Surrogate-model predictions

[ML-HSE06] baddeleyite-type HfO2, complex of Ti at a Hf site and an extra, interstitial Cr atom (remark: shallow levels aren't counted): E(+4/+3) − E_VBM = 1.25 eV
[ML-predicted HSE06] 4H-SiC in P63mc, La on Si's site next to interstitial Li (remark: shallow levels aren't counted): ε(+2/+1) above the valence band maximum = 0.1 eV
[ML-predicted HSE06] theta-Al2O3, nitrogen atom at an interstitial site beside substitutional tellurium on the oxygen sublattice (remark: shallow levels aren't counted): energy of the +1/0 transition above the valence band top = 2.99 eV
[estimated HSE06] m-ZrO2, Cl at an O site beside an Ag_Zr substitution (remark: shallow levels aren't counted): transition level above valence band (+1/0) = 0.76 eV
[ML-estimated HSE06] HfZrO4 in Pc, Mn on Hf's site next to interstitial K, an ordered alloy (remark: shallow levels aren't counted): thermodynamic charge transition level (-1/-2) from the valence band = 4.54 eV
[ML-estimated HSE06] wurtzite GaN, Li on Ga's site next to a vacancy of Ga (remark: shallow levels aren't counted): E(-3/-4) − E_VBM = 2.61 eV
[ML-estimated HSE06] wurtzite AlN, Zn on the Al sublattice immediately neighbouring one Sr atom in place of a host Al atom (remark: shallow levels aren't counted): 0/-1 thermodynamic level (from VBM) = 1.14 eV
[ML-predicted HSE06] bixbyite Sc2O3, Y in place of one Sc atom paired with interstitial Co (remark: shallow levels aren't counted): +2/+1 ionization level above the VBM = 2.73 eV
[ML-predicted HSE06] c-Si, complex of Se on the Si sublattice and an interstitial Co atom at nearest-neighbour separation (remark: shallow levels aren't counted): transition level above valence band (+2/+1) = 0.12 eV
[surrogate HSE06] 2H-MoS2, first-neighbour pair formed by a single Ni interstitial and substitutional Nb on the Mo site (remark: shallow levels aren't counted): ε(0/-1) referenced to the valence band edge = 1.2 eV
[estimated HSE06] α-quartz SiO2, interstitial Li next to interstitial N (remark: shallow levels aren't counted): E(+3/+2) − E_VBM = 0.2 eV
[surrogate HSE06] rhombohedral perovskite LaAlO3, Sn at a site normally held by Al immediately neighbouring a single B atom replacing La (remark: shallow levels aren't counted): E(-1/-2) − E_VBM = 4.84 eV
[ML-predicted HSE06] InGaZnO4 in P2/m, Li at an interstitial site immediately neighbouring Ag substituting for In, an ordered alloy (remark: shallow levels aren't counted): transition level above valence band (+1/0) = 0.38 eV
[estimated HSE06] cubic BN, P on N's site next to Zr on B's site (remark: shallow levels aren't counted): +3/+2 charge-state transition energy above the VBM = 0.23 eV
[ML-estimated HSE06] zinc-blende CdTe, Zr-on-Cd substitution immediately neighbouring substitutional Sr on the Cd site (remark: shallow levels aren't counted): transition level for +2/0 relative to the VBM = 1.44 eV
[ML-estimated HSE06] MgO in Fm-3m, F on O's site next to Zn on Mg's site (remark: shallow levels aren't counted): thermodynamic 0/-1 level above the valence band = 6.42 eV
[ML-predicted HSE06] orthorhombic Si2N2O, nearest-neighbour pair of the P_N substitutional defect and one C atom in place of a host Si atom (remark: shallow levels aren't counted): position of the +2/+1 level above the VBM = 0.95 eV
[ML-predicted HSE06] β-Ga2O3, N on O's site next to interstitial F (remark: shallow levels aren't counted): E(+1/0) − E_VBM = 1.6 eV
[ML-predicted HSE06] diamond-cubic Ge in Fd-3m, Li interstitial next to the Pd-on-Ge substitution (remark: shallow levels aren't counted): (+1/0) level measured from the valence band maximum = 0.15 eV
[ML-estimated HSE06] bixbyite In2O3 in Ia-3, C on In's site next to interstitial K (remark: shallow levels aren't counted): ε(+3/+2) referenced to the valence band edge = 0.15 eV
[ML-HSE06] cubic diamond (C), sulfur replacing a carbon atom paired with a Cl_i interstitial (remark: shallow levels aren't counted): +2/+1 level relative to the VBM = 0.88 eV
[ML-estimated HSE06] cubic InP in F-43m, nearest-neighbor pair of a Ni atom occupying an In site and a N_P substitution (remark: shallow levels aren't counted): transition level for 0/-1 relative to the VBM = 0.27 eV
[ML-predicted HSE06] hafnon, HfSiO4, vacancy of O next to a vacancy of Si (remark: shallow levels aren't counted): transition level above valence band (+2/+1) = 1.51 eV
[ML-estimated HSE06] rutile SnO2, Ca at a site normally held by Sn immediately neighbouring F occupying one O site (remark: shallow levels aren't counted): location of ε(+1/0) above the valence band edge = 0.58 eV